# ML estimates for known or invented materials (not simulated directly)

| Compound | Symmetry | Theory | Mean electron mass [m_e] |
|---|---|---|---|
| SnSi3O8 | Immm, no. 71 | ML-HSE06 with spin-orbit coupling where it matters, over all directions | 0.41 |
| K2ZnNiF6 | Fm-3m, no. 225 | ML-r²SCAN+U | 2.8 |
| SrCaSnGeSe4 | R3, no. 146 | ML-r²SCAN+rVV10 | 0.47 |
| Mg14BaNiO16 | Pmmm, no. 47 | ML-r²SCAN+U | 8.5 |
| C2H6BrNaAs7 | P2_1/c, no. 14 | ML-r²SCAN+rVV10 | 1.26 |
| SmScTe3 | R3c, no. 161 | ML-r²SCAN+rVV10, without spin-orbit coupling, over all directions | 1.20 |
| Na2S2O7 | P-1, no. 2 | ML-DFT-r2SCAN | 0.59 |
| K2AuPO4 | P2_1/m, no. 11 | ML-DFT-r2SCAN | 0.72 |
| Pb6WO6(FeO3)2 | Cmcm, no. 63 | ML-r²SCAN+rVV10 | 1.83 |
| AsH4CdCl3 | Pnma, no. 62 | ML-r²SCAN+rVV10 | 0.54 |
| GaYSe3 | P21/m | ML-r²SCAN+rVV10 | 0.49 |
| Ba5SiO4(PO4)2 | P2_12_12_1, no. 19 | ML-DFT-r2SCAN | 0.57 |
| In2SiF6 | P6_3mc, no. 186 | ML-DFT-r2SCAN | 0.78 |
| Na3Mn6V8Sb3O27 | P21 | ML-r²SCAN+U | 16.0 |
| BIn3Se6 | P2_1/m, no. 11 | ML-r²SCAN+rVV10 | 0.211 |
| CaAg2SnSe4 | I-4 | ML-DFT-r2SCAN | 0.194 |